crystal; symmetry; theory; bulk resistivity at room temperature [μΩ cm]
Na₁₂Hf₃Zr₃Ag₁₄Pt₆; P4/n, No. 85; ML-PBEsol; 28.7
CaVB₄; P6/mmm, No. 191; ML-r2SCAN; 18.1
CaY₃Bi₄; P2/c, No. 13; ML-r2SCAN; 32.7
Th₂NiRu; P2₁/m, No. 11; ML-r2SCAN; 27.2